Machine-learning estimates, not calculations

With estimated HSE06, we obtain for the nearest-neighbour configuration of Lu occupying one Hf site and a single O vacancy in HfO2 (Pca21) a binding energy evaluated at mid-gap of 0.72 eV.